Estimates, from a fitted model

For each compound: ML-estimated ΔH_f [eV/atom]; ML-estimated H_V [HV]; ML-estimated Debye temperature [kelvin]
K3BF6 is -3.15, 141, 295
Rb4Ca3CuCl12 is -2.30, 114, 215
Ir0.88Zn0.12O2 is -0.87, 1601, 424
SrLi3B5O10 is -2.75, 596, 522
SrCa2N2 (I4/mmm) is -0.88, 398, 382
LiAl0.9Zn0.1 is -0.21, 270, 503
Ca3Y(BO3)3 is -3.28, 650, 533
Al12MgO19 is -3.46, 1724, 892
Ni3N2 (I4/mmm) is 0.04, 533, 454
ytterbium dioxide (YbO2) is -3.15, 918, 399
Fe9C5F7 is -0.97, 615, 395
Al2Ge4O11 (P-1) is -2.38, 786, 428
Ce4Si3 is -0.75, 417, 238
EuRh is -0.53, 181, 179
HoRh3 is -0.56, 221, 304
Zr5Bi3 (P63/mcm) is -0.58, 368, 197